* a-SnO$_{2}$-Al$_{2}$O$_{3}$-ZnO-Ga$_{2}$O$_{3}$ (22.9 mol% ZnO, 16.9 mol% Al$_{2}$O$_{3}$ and 3.6 mol% Ga$_{2}$O$_{3}$, balance SnO$_{2}$): ML-r2SCAN with HSE06's shift (remark: a learned potential made the glass; this method failed a lab check) predicted Tauc gap 2.77 eV